Surrogate-model predictions

rock-salt magnesia, Cr hopping between interstitial positions, neutral by ML-r2SCAN meta-GGA → migration barrier 0.36 eV
Y3Al5O12 (Ia-3d), As migration by the interstitial mechanism, garnet, charge +5 by ML-estimated r2SCAN meta-GGA → migration barrier 1.82 eV
4H-silicon carbide, Ti hopping between interstitial positions, neutral by ML-r2SCAN meta-GGA → migration barrier 2.64 eV
zinc-blende gallium(III) phosphide, As hopping between interstitial positions, +1 charge state by estimated HSE06 hybrid DFT → migration barrier 0.66 eV
zinc-blende ZnSe, vacancy-assisted diffusion of substitutional Cu on Zn sites, -2 charge state by estimated r2SCAN meta-GGA → migration barrier 1.31 eV
orthorhombic disilicon dinitride oxide, Pd hopping between interstitial positions, +2 charge state by surrogate r2SCAN meta-GGA → migration barrier 0.57 eV
anatase titania, Se hopping between interstitial positions, neutral by estimated HSE06 hybrid DFT → migration barrier 1.14 eV
corundum aluminum oxide, vacancy-assisted diffusion of substitutional Te on O sites, -2 charge state by ML-estimated HSE06 hybrid DFT → migration barrier 5.11 eV
BeO (P63mc), Ti migration by the interstitial mechanism, wurtzite, charge 0 by ML-predicted r2SCAN meta-GGA → migration barrier 1.28 eV
zinc-blende gallium(III) arsenide, S hopping between interstitial positions, +1 charge state by ML-estimated r2SCAN meta-GGA → migration barrier 1.09 eV
ordered zinc-blende In₀.₅Ga₀.₅As, vacancy-assisted diffusion of substitutional F on As sites, +1 charge state by ML-r2SCAN meta-GGA → migration barrier 2.29 eV
wurtzite zinc(II) oxide, B hopping between interstitial positions, -1 charge state by ML-estimated HSE06 hybrid DFT → migration barrier 1.43 eV
zircon-type ZrSiO₄, vacancy-assisted diffusion of substitutional Cl on O sites, -1 charge state by surrogate r2SCAN meta-GGA → migration barrier 4.23 eV
ZnTe (F-43m), Sr migration by the vacancy mechanism, zinc-blende, on Zn's site, paired with a vacancy of Zn, charge -2 by ML-predicted r2SCAN meta-GGA → migration barrier 1.66 eV
GaN (P63mc), Nb migration by the vacancy mechanism, wurtzite, on Ga's site, paired with a vacancy of Ga, charge -1 by ML-predicted r2SCAN meta-GGA → migration barrier 2.65 eV
β-gallium(III) oxide, Cr hopping between interstitial positions, +4 charge state by ML-predicted HSE06 hybrid DFT → migration barrier 1.14 eV
bcc niobium metal, vacancy-assisted diffusion of substitutional Te on Nb sites by ML-r2SCAN meta-GGA → migration barrier 1.19 eV
cuprite copper(I) oxide, Ge hopping between interstitial positions, +2 charge state by ML-estimated r2SCAN meta-GGA → migration barrier 0.61 eV
Ge (Fd-3m), Cr migration by the vacancy mechanism, diamond-cubic, on Ge's site, paired with a vacancy of Ge, charge +3 by surrogate r2SCAN meta-GGA → migration barrier 1.42 eV
rhombohedral lithium tantalate, Be hopping between interstitial positions, +2 charge state by ML-r2SCAN meta-GGA → migration barrier 1.1 eV
monoclinic zirconium dioxide, Na hopping between interstitial positions, +1 charge state by estimated r2SCAN meta-GGA → migration barrier 2.34 eV